{"formula": "W(110)/diamond-type C(001) stack", "xc": "ML-r2SCAN+rVV10", "remark": "this method failed a lab check", "work of separation [J/m²]": 4.58}
{"formula": "Rh(111) on B-ended AlB2(0001) (aluminium diboride structure)", "xc": "ML-r2SCAN+rVV10", "remark": "this method failed a lab check", "work of separation [J/m²]": 4.64}
{"formula": "Al3Sc(111)/MoC(10−10) stack", "xc": "ML-r2SCAN+rVV10", "remark": "this method failed a lab check", "work of separation [J/m²]": 3.86}
{"formula": "TiN(001)/Mo-terminated Mo3Si(001) stack", "xc": "ML-r2SCAN+rVV10", "remark": "this method failed a lab check", "work of separation [J/m²]": 2.33}
{"formula": "Ca(111)/Nb2C(0001) stack", "xc": "ML-r2SCAN+rVV10", "remark": "this method failed a lab check", "work of separation [J/m²]": 2.23}
{"formula": "W(110) on Y-ended YB2(11−21) (aluminium diboride structure)", "xc": "ML-r2SCAN+rVV10", "remark": "this method failed a lab check", "work of separation [J/m²]": 3.15}
{"formula": "Pt(111) on La-ended La2SiO5(010) (X1 oxyorthosilicate structure)", "xc": "ML-r2SCAN+rVV10", "remark": "this method failed a lab check", "work of separation [J/m²]": 1.07}
{"formula": "Y(0001)/MoB2(01−12) stack", "xc": "ML-r2SCAN+rVV10", "remark": "this method failed a lab check", "work of separation [J/m²]": 3.81}